Learned estimates of DFT results for known or invented materials (not simulated directly):

CrTa3(PO4)6 [R3, #146]
functional: ML-r2SCAN+U
estimated band gap: 3.41 eV

W3Au2Zn4 [C2/m, #12]
functional: ML-r2SCAN
estimated band gap: 0.00 eV

Pb12Ti11TcO35I [P4mm]
functional: ML-r2SCAN
estimated band gap: 1.22 eV

Y5Bi4Fe [I4/m, #87]
functional: ML-r2SCAN+rVV10
estimated band gap: 0.00 eV